These calculated values have been blurred a little, so none is exact.

The approximate DFT (r2SCAN) result for the barrier to long-range migration in three dimensions of B_i migration in titanium nitride is 1.32 eV.
The impurity segregation energy from the bulk obtained with approximate HSE06 (VASP, unrelaxed) for P substituting for Si in the film (site 8, 4 Ti and 5 Si neighbors) of the amorphous Ti0.50Si0.50/Si contact (wide sample 4) is -0.35 eV.
Approximate hybrid DFT (HSE06) | a vacancy of B next to a vacancy of N in BN (F-43m) | E_c − ε(+1/0) | about 3.56 eV
Approximate DFT (r2SCAN) | the complex formed by a Te-for-As substitution and a Zn-for-Ga substitution (Te_As–Zn_Ga) in CuAu-I ordered In0.5Ga0.5As (P-4m2, #115, compositionally ordered alloy) | E_rel (lowest found at r = 5.01 Å, q = 0, zero at the nearest pair) | 0.16 eV
System: RbHoSe2(11-20) [R-3m] with a Bi2OS2(001) [P4/nmm] overlayer; functional: approximate r²SCAN+rVV10; work of separation (WoS): 0.65 J m⁻².
Approximate hybrid DFT (HSE06) puts the complex binding energy for Fermi level at the host's own trapped hole's level (> 0 is attractive) for the complex formed by a F-for-O substitution and a Si-for-Sc substitution (F_O–Si_Sc) in cubic scandium oxide at about 0.46 eV.
The predicted work of separation (WoS) for V3Sb(100) [Pm-3n] with a Ti2AlN(0001) [P6_3/mmc] overlayer, using approximate r²SCAN+rVV10, is about 3.8 J m⁻².
Approximate DFT (r2SCAN) predicts the E_rel (lowest found at r = 3.92 Å, q = 0, zero at the nearest pair) for the complex formed by a S-for-O substitution and a S-for-O substitution (S_O–S_O) in β-gallium oxide to be about 0.2 eV.
With exchange and correlation described by approximate r²SCAN+rVV10 with HSE06 band edges, the conduction band offset of GeTe with respect to GaP for GeTe(100) [Fm-3m] deposited on GaP(110) [F-43m] is -1.3 eV.
For the interface between Sn(100) and ZrN(110) (rock salt type), the interfacial cleavage energy expected from approximate r²SCAN+rVV10 is 2.59 J m⁻².
[approximate DFT (r2SCAN)] The segregation energy from bulk Si for Sn in place of Ge or Si at the interface of Si0.5Ge0.5 on Si(001) (1.69×10¹⁴ per cm²) (remark: the alloy is an ordered stand-in) is about -0.02 eV.
Property: E(solute at interface) − E(solute in bulk GaAs); system: the fluorine interstitial defect at the interface formed by GaAs on the (001) face of germanium (2D concentration of 0.78×10¹⁴ atoms per cm²); approximate DFT (r2SCAN) value: -0.2 eV.
Note that the approximate hybrid DFT (HSE06) E_c − ε(0/-1) for the complex formed by a Ga-for-Al substitution and a Zn-for-Al substitution (Ga_Al–Zn_Al) in aluminum nitride is about 5.00 eV.
This section concerns O-vacancy-assisted migration of O-site Cl in garnet YAG (singly positive) (remark: At the highest saddle the closed shell isn't the lowest electronic state), whose barrier to long-range migration in three dimensions in approximate hybrid DFT (HSE06) is about 3.83 eV.
The value we adopt for the approximate r²SCAN (VASP, on a learned potential's structure, coarse mesh) segregation energy normalized by the number of defects of the Ir Σ5(210) GB with two H interstitials (sites 1 and 2) in a 2× supercell is about -1.07 eV.
Approximate r²SCAN (Ansatz, on VASP's structure, k points: 4) | substitutional Ga on Si site 4 (6 Ti and 2 Si neighbors) in the film of the amorphous Ti0.50Si0.50/Si contact (sample 15) | impurity segregation energy from the bulk | about -0.66 eV
In the case of the complex formed by a F-for-O substitution and a F-for-O substitution (F_O–F_O) in zirconium silicate (I4_1/amd, #141) (remark: F_O–F_O(0) has rearranged away from the named sites; the host may rearrange around F_O–F_O(0); the host may rearrange around F_O–F_O(-1)), the ε(0/-1) − E_v from approximate hybrid DFT (HSE06) is about 5.8 eV.
In this work, the Φ_Bn shift for substitutional As on Si site 1 of plane 1, with 4 Si nearest neighbors, in sample 3 of an amorphous Ti0.33Si0.67 contact to Si at the approximate HSE06 + SOC level is about -0.26 eV.
